Estimates for ideal, clean interfaces

GeAsSe (001) covered by TiW (100) [bcc (100)] was studied in surrogate r2SCAN+rVV10 (remark: this method failed a lab check: work of separation), where its work of separation equals 2.9 J/m².
Within surrogate r2SCAN+rVV10, PbS (111) covered by Ta2Ni (110) (remark: this method failed a lab check: work of separation) is found to have a work of separation of 3.1 J/m².
Within surrogate r2SCAN+rVV10, Pm-3m LaSn3(100) on I41/amd Mo2N(001) is found to have a work of separation of 2.2 J/m².
ScPt (110) covered by AuSn4 (001) was studied in surrogate r2SCAN+rVV10, where its work of separation equals 1.7 J/m².
CuAu (101) covered by Nb2GaC (0001) was studied in surrogate r2SCAN+rVV10, where its work of separation equals 3.9 J/m².
Fm-3m Co2MnSi(211) on I4/mmm In(101) was studied in surrogate r2SCAN+rVV10, where its work of separation equals 2.4 J/m².
Ba2CaWO6 (110) covered by BaSnO3 (110) was studied in surrogate r2SCAN+rVV10, where its work of separation equals 1.1 J/m².
Ti2C (100) covered by Mg (10-11) was studied in surrogate r2SCAN+rVV10, where its work of separation equals 2.4 J/m².
Sr4As2O (001) covered by Ta (110) was studied in surrogate r2SCAN+rVV10 (remark: this method failed a lab check: work of separation), where its work of separation equals 1.5 J/m².
hexagonal MoS2 (0001) covered by CaMg2N2 (0001) was studied in surrogate r2SCAN+rVV10, where its work of separation equals 0.5 J/m².
Within surrogate r2SCAN+rVV10, Hf5Ge3 (10-10) covered by Pd4S (100) is found to have a work of separation of 4.8 J/m².
PbI2 (0001) covered by CaHBr (001) was studied in surrogate r2SCAN+rVV10, where its work of separation equals 0.2 J/m².
Cmcm Nb2B3(010) on Pnma YCuS2(100) was studied in surrogate r2SCAN+rVV10 (remark: this method failed a lab check: work of separation), where its work of separation equals 1.6 J/m².
Within surrogate r2SCAN+rVV10, Im-3m Na(111) on Pm-3m Ti3AlN(110) is found to have a work of separation of 1.2 J/m².
Within surrogate r2SCAN+rVV10, SrMg2Bi2 (0001) covered by Sr (10-11) (remark: this method failed a lab check: work of separation) is found to have a work of separation of 0.9 J/m².
Within surrogate r2SCAN+rVV10, MoP (0001) covered by Au (110) is found to have a work of separation of 3.5 J/m².
Within surrogate r2SCAN+rVV10, Cu3TaSe4 (110) covered by ZnSnP2 (110) is found to have a work of separation of 0.8 J/m².
Within surrogate r2SCAN+rVV10, In (101) covered by Co2Si (001) is found to have a work of separation of 2.4 J/m².
Within surrogate r2SCAN+rVV10, Mg (10-10) covered by SrSn (111) is found to have a work of separation of 1 J/m².
P-3m1 Ag2F(10-10) on P6/mmm TaB2(10-11) was studied in surrogate r2SCAN+rVV10, where its work of separation equals 2 J/m².
Within surrogate r2SCAN+rVV10, CoSi (111) covered by TaTe2 (20-1) is found to have a work of separation of 1.9 J/m².
Within surrogate r2SCAN+rVV10, CsS (010) covered by WSi2 (110) (remark: this method failed a lab check: work of separation) is found to have a work of separation of 1 J/m².
Within surrogate r2SCAN+rVV10, BeSe (110) covered by trigonal GeO2 (10-11) is found to have a work of separation of 0.7 J/m².
Within surrogate r2SCAN+rVV10, BaZnOS (010) covered by LiH (100) is found to have a work of separation of 0.3 J/m².